Estimated by a model fitted to DFT

Q: What does ML-r2SCAN give for Zn on Al moving with a neighbouring V_Al, q = -3 in α-Al2O3?
A: The migration barrier is 2.43 eV.

Q: What does estimated r2SCAN give for Re migration by the vacancy mechanism in In2O3 [Ia-3] (bixbyite, on In's site, paired with a vacancy of In, charge -2)?
A: The energy barrier for diffusion (excluding formation) is 2.95 eV.

Q: What does estimated r2SCAN give for C migration by the interstitial mechanism in ZrO2 [P42/nmc] (tetragonal, charge -2)?
A: The kinetic barrier to long-range diffusion is 1.52 eV.

Task: estimate the surrogate r2SCAN result for Ni-site Cl with an adjacent Ni vacancy in Ni [Fm-3m] (fcc).
Answer: migration barrier 1.11 eV

Task: estimate the surrogate r2SCAN result for C_i(0) in rutile SnO2.
Answer: migration barrier 1.68 eV

Task: estimate the surrogate r2SCAN result for Bi substituting Si and migrating via a Si vacancy in charge state +1 in SiC (3C).
Answer: migration barrier 6.49 eV

Q: What does estimated r2SCAN give for La migration by the interstitial mechanism in ZrSiO4 [I41/amd] (zircon-type, charge +3)?
A: The rate-limiting migration barrier is 1.41 eV.

Task: estimate the ML-estimated r2SCAN result for Ge migration by the vacancy mechanism in BeO [P63mc] (wurtzite, on Be's site, paired with a vacancy of Be, charge -2).
Answer: energy barrier for diffusion (excluding formation) 2.24 eV